Formula  Symmetry  Theory  Predicted electronic band gap [eV]
tetragonal SnS4  I-42d, No. 122  ML-hybrid DFT (HSE06)  2.25
tetragonal InGa4N5  I-4m2, No. 119  ML-GW (G₀W₀@r²SCAN)  2.23
orthorhombic BiSbSe3  Pnma, No. 62  ML-GW (G₀W₀@r²SCAN)  1.32
orthorhombic Bi2CdSeO8  Cmmm, No. 65  ML-hybrid DFT (HSE06)  0.00
orthorhombic Li3Ac2(BO3)3  Amm2, No. 38  ML-hybrid DFT (HSE06)  5.86
monoclinic Zr5Te8  C2/m, No. 12  ML-hybrid DFT (HSE06)  0.00
cubic Rh2IrTe6  P4332, No. 212  ML-hybrid DFT (HSE06)  0.00
orthorhombic W3MoC4  Imm2, No. 44  ML-hybrid DFT (HSE06)  0.00